| compound | functional | remark | work of separation [J/m2] |
|---|---|---|---|
| NbTeS homobilayer | ML-r2SCAN+rVV10 | this method failed a lab check | 0.378 |
| ThS2Br2 homobilayer | ML-r2SCAN+rVV10 | this method failed a lab check | 0.210 |
| Bi3Te4 homobilayer | ML-r2SCAN+rVV10 | this method failed a lab check | 0.332 |
| AuGaS3 homobilayer | ML-r2SCAN+rVV10 | this method failed a lab check | 0.268 |